These calculated values have been blurred a little, so none is exact.

Approximate HSE06 puts the (0 0 1) in-plane migration barrier for La interstitial migration in bulk 2H-tungsten(IV) selenide (P6₃/mmc, q=+3) (remark: r2SCAN's barrier changed by -0.38 eV from the smaller supercell to the larger, so it may not be converged in the cell's size) at 2.3 eV.
Entry for Mo interstitial migration in bixbyite yttrium sesquioxide (Ia3̄, q=+2, unpaired electrons: 2) (remark: If the spin changes on the way, to 4 unpaired electrons, the barrier in r2SCAN could be as low as 2.21 eV; If the spin changes on the way, to 4 unpaired electrons, the barrier in HSE06 could be as low as 2.28 eV): approximate HSE06 3D migration barrier = 2.96 eV.
If approximate HSE06 is used for Al interstitial migration in tetragonal tin(II) oxide (P4/nmm, q=+1) (remark: r2SCAN's barrier changed by +0.39 eV from the smaller supercell to the larger, so it may not be converged in the cell's size), the resulting (0 0 1) in-plane migration barrier is 1.5 eV.
Entry for Cl interstitial migration in tetragonal zirconium(IV) oxide (P4₂/nmc, q=-1) (remark: The r2SCAN search in the smaller supercell gave a path whose top lies 0.7 eV above this path's highest saddle in that same cell; With this defect the whole of the smaller supercell can distort from the tetragonal structure, and fall in r2SCAN by 1.8 eV; The lowest form's or the saddle's largest moves, in the smaller cell and then in HSE06, add up to over 0.8 Å, so HSE06's value is less sure): approximate r2SCAN (0 0 1) in-plane migration barrier = 0.7 eV.
[approximate r2SCAN] The (0 0 1) in-plane migration barrier for Al interstitial migration in GaN (gallium mononitride) (q=+3) is 1.04 eV.
Entry for Co interstitial migration in InP (indium monophosphide) (q=+1, unpaired electrons: 2) (remark: The search reached its limit of time before it had tried every likely hop, so a lower path is likelier than usual): approximate HSE06 3D migration barrier = 0.10 eV.
For reference, the approximate HSE06 (0 0 1) in-plane migration barrier for vacancy-mediated Ti diffusion on the Y sublattice in rhombohedral yttrium oxide fluoride (R3̄m, q=-2) (remark: In r2SCAN the search met a form with two or more host atoms on other elements' sites, 2.3 eV under the path's top; The lowest form's or the saddle's largest moves, in the smaller cell and then in HSE06, add up to over 0.8 Å, so HSE06's value is less sure) is 3.2 eV.
As for S migration by the interstitial mechanism in LiTaO3 (R3c, rhombohedral, charge -2) (remark: In r2SCAN a form with the displaced host atom further from the guest, or the host further rearranged, lies up to 0.3 eV below the lowest compact form; The lowest form's or the saddle's largest moves, in the smaller cell and then in HSE06, add up to over 0.8 Å, so HSE06's value is less sure), the Em along [1 1̄ 1̄] with approximate HSE06 comes out at 0.70 eV.
Approximate r2SCAN 3D migration barrier for Zr interstitial migration in GaAs (gallium monoarsenide) (q=+2, unpaired electrons: 2) (remark: The search reached its limit of time before it had tried every likely hop, so a lower path is likelier than usual; If the spin changes on the way, to 0 unpaired electrons, the barrier in r2SCAN could be as low as 1.20 eV; If the spin changes on the way, to 0 unpaired electrons, the barrier in HSE06 could be as low as 1.32 eV): 2.34 eV.
Note on vacancy-mediated Be diffusion on the Al sublattice in AlN (aluminium nitride) (q=-4) (remark: The guest and the vacancy have formal charges of one sign, so they may repel, and be kept together only by the definition): (0 0 1) in-plane migration barrier with approximate r2SCAN is about 2.1 eV.
Approximate HSE06 predicts the (0 0 1) in-plane migration barrier for vacancy-mediated B diffusion on the La sublattice in hexagonal lanthanum sesquioxide (P3̄m1, q=-3) to be 1.02 eV.
As for Be interstitial migration in α-quartz silicon(IV) oxide (P3₂21, q=+2), the Em along [0 0 1] with approximate HSE06 comes out at 0.9 eV.
We consider Pt interstitial migration in bixbyite yttrium sesquioxide (Ia3̄, q=+2), for which the approximate HSE06 3D migration barrier is about 1.38 eV.
At the approximate HSE06 level, the Em along [0 0 1] for Ni interstitial migration in α-quartz germanium(IV) oxide (P3₁21, q=+2, unpaired electrons: 2) is 0.07 eV.
With approximate r2SCAN, the Em along [0 0 1] for Ga interstitial migration in α-quartz silicon(IV) oxide (P3₂21, q=+3) is about 0.22 eV.
